{"formula": "monoclinic Nb₂Se₃(101̄)/cubic Ca₃SnO(100) contact", "xc": "ML-r2SCAN+rVV10 with HSE06 band edges", "remark": "this method failed a lab check", "hole barrier [eV]": -0.40}
{"formula": "monoclinic NbAs₂(101̄)/monoclinic As₂Se₃(010) contact", "xc": "ML-r2SCAN+rVV10 with HSE06 band edges", "remark": "this method failed a lab check", "hole barrier [eV]": 0.87}